Estimated by a model fitted to DFT

## film of hexagonal Pt2Si3 (0001) on cubic ZrRu (110)
surrogate r2SCAN+rVV10 results
work per unit area to separate the interface into two free surfaces: 4.01 J m⁻²

## film of tetragonal Zr2Ni (110) on rhombohedral NiTiO3 (10-11)
surrogate r2SCAN+rVV10 results
remark: this method failed a lab check: work of separation
work per unit area to separate the interface into two free surfaces: 3.28 J m⁻²

## film of tetragonal Ir3Si (110) on hexagonal LiPd (0001)
surrogate r2SCAN+rVV10 results
work per unit area to separate the interface into two free surfaces: 3.62 J m⁻²

## Cmcm InPO4(011) on Fm-3m MgS(100)
surrogate r2SCAN+rVV10 results
work per unit area to separate the interface into two free surfaces: 0.98 J m⁻²

## film of monoclinic LaVO4 (001) on trigonal Ho2O2Se (0001)
surrogate r2SCAN+rVV10 results
work per unit area to separate the interface into two free surfaces: 1.06 J m⁻²

## film of cubic Pd (111) on monoclinic Y2S3 (10-1)
surrogate r2SCAN+rVV10 results
remark: this method failed a lab check: work of separation
work per unit area to separate the interface into two free surfaces: 1.27 J m⁻²

## Pm-3m YbPd(110) on Fm-3m Co(111)
surrogate r2SCAN+rVV10 results
work per unit area to separate the interface into two free surfaces: 2.55 J m⁻²

## film of hexagonal CaP (10-10) on cubic KBr (100)
surrogate r2SCAN+rVV10 results
work per unit area to separate the interface into two free surfaces: 0.63 J m⁻²

## film of cubic Ni3Si (110) on tetragonal Bi2MgO6 (110)
surrogate r2SCAN+rVV10 results
remark: this method failed a lab check: work of separation
work per unit area to separate the interface into two free surfaces: 5 J m⁻²

## film of monoclinic TaAs2 (20-1) on orthorhombic TiB (001)
surrogate r2SCAN+rVV10 results
work per unit area to separate the interface into two free surfaces: 3.12 J m⁻²

## film of tetragonal MoSi2 (101) on monoclinic As2Se3 (010)
surrogate r2SCAN+rVV10 results
remark: this method failed a lab check: work of separation
work per unit area to separate the interface into two free surfaces: 1.12 J m⁻²

## film of hexagonal HfB2 (0001) on trigonal La2O2S (0001)
surrogate r2SCAN+rVV10 results
remark: this method failed a lab check: work of separation
work per unit area to separate the interface into two free surfaces: 2.04 J m⁻²

## film of hexagonal Na3P (0001) on trigonal Ge2Sb2Te5 (0001)
surrogate r2SCAN+rVV10 results
work per unit area to separate the interface into two free surfaces: 0.47 J m⁻²

## film of hexagonal ZrB2 (0001) on orthorhombic BaTiO3 (010)
surrogate r2SCAN+rVV10 results
remark: this method failed a lab check: work of separation
work per unit area to separate the interface into two free surfaces: 2.44 J m⁻²

## R-3 ZnTiO3(0001) on C2/m In2Ge2O7(010)
surrogate r2SCAN+rVV10 results
work per unit area to separate the interface into two free surfaces: 1.83 J m⁻²

## P63/mmc Ti(0001) on I4/mcm Nb5Si3(101)
surrogate r2SCAN+rVV10 results
work per unit area to separate the interface into two free surfaces: 4.52 J m⁻²

## film of monoclinic CuAl (001) on tetragonal AgAlS2 (101)
surrogate r2SCAN+rVV10 results
remark: this method failed a lab check: work of separation
work per unit area to separate the interface into two free surfaces: 1.4 J m⁻²

## film of rhombohedral Ba2BiSbO6 (10-14) on tetragonal AlInAs2 (100) [zincblende (110)]
surrogate r2SCAN+rVV10 results
work per unit area to separate the interface into two free surfaces: 1.65 J m⁻²

## film of cubic Co2FeAl (111) on cubic Ba3SnO (111)
surrogate r2SCAN+rVV10 results
work per unit area to separate the interface into two free surfaces: 2.54 J m⁻²

## film of tetragonal La2BiO2 (103) on cubic PtSn2 (111)
surrogate r2SCAN+rVV10 results
work per unit area to separate the interface into two free surfaces: 0.91 J m⁻²

## film of Al (001) on ZrN (001) (rock salt structure)
surrogate r2SCAN+rVV10 results
remark: this method has passed no lab check, and failed one on pairs that react
reversible work per unit area to separate the interface into two free surfaces: 1.84 J m⁻²

## film of cubic NdCd (110) on rhombohedral Ni3S2 (10-11)
surrogate r2SCAN+rVV10 results
work per unit area to separate the interface into two free surfaces: 2.33 J m⁻²

## film of cubic K (111) on trigonal PtS2 (0001)
surrogate r2SCAN+rVV10 results
remark: this method failed a lab check: work of separation
work per unit area to separate the interface into two free surfaces: 0.97 J m⁻²

## film of cubic LuMg (110) on orthorhombic ZnGeN2 (100)
surrogate r2SCAN+rVV10 results
remark: this method failed a lab check: work of separation
work per unit area to separate the interface into two free surfaces: 3.25 J m⁻²

## Pm-3m TaIr3(111) on P3121 GaPO4(0001)
surrogate r2SCAN+rVV10 results
remark: this method failed a lab check: work of separation
work per unit area to separate the interface into two free surfaces: 2.18 J m⁻²

## film of hexagonal WS2 (0001) on monoclinic Sr2B2O5 (001)
surrogate r2SCAN+rVV10 results
work per unit area to separate the interface into two free surfaces: 0.39 J m⁻²

## Fd-3m LaPt2(111) on P21/m ZrSe3(001)
surrogate r2SCAN+rVV10 results
remark: this method failed a lab check: work of separation
work per unit area to separate the interface into two free surfaces: 1.7 J m⁻²

## film of trigonal HfTe2 (0001) on cubic KH (110)
surrogate r2SCAN+rVV10 results
remark: this method failed a lab check: work of separation
work per unit area to separate the interface into two free surfaces: 0.3 J m⁻²

## Pm-3n Nb3Sn(110) on Fm-3m CeO2(110)
surrogate r2SCAN+rVV10 results
remark: this method failed a lab check: work of separation
work per unit area to separate the interface into two free surfaces: 3.09 J m⁻²

## Pm-3m VIr3(100) on Pm-3m SrTiO3(100)
surrogate r2SCAN+rVV10 results
remark: this method failed a lab check: work of separation
work per unit area to separate the interface into two free surfaces: 3.83 J m⁻²

## P21/c Co2Al9(101) on I41/amd Sn(110)
surrogate r2SCAN+rVV10 results
work per unit area to separate the interface into two free surfaces: 2.02 J m⁻²

## film of orthorhombic FeAl6 (111) on orthorhombic Ag2BaSnS4 (001)
surrogate r2SCAN+rVV10 results
remark: this method failed a lab check: work of separation
work per unit area to separate the interface into two free surfaces: 1.14 J m⁻²